# Learned estimates of DFT results for possibly hypothetical materials (not first-principles results)

Task: estimate the ML-r2SCAN meta-GGA result for SrB4O7 (space group Pmn21).
Answer: electron Fröhlich coupling constant 4

Task: estimate the ML-r2SCAN+rVV10 and r2SCAN result for Ca(BF4)2 (space group C2/c).
Answer: electron Fröhlich coupling constant 4

Q: What does ML-r2SCAN+rVV10 and r2SCAN give for Ba5P2O2 (space group Fmmm)?
A: The electron Fröhlich coupling constant is 1.7.

Q: What does ML-r2SCAN meta-GGA give for Sr3Al2P4 (space group Pnnm)?
A: The electron Fröhlich coupling constant is 0.9.